Machine-learning estimates for materials that may not exist:

With ML-r²SCAN, we obtain for CrGaO3P (P1) a Fröhlich coupling constant α for electrons of 2.49.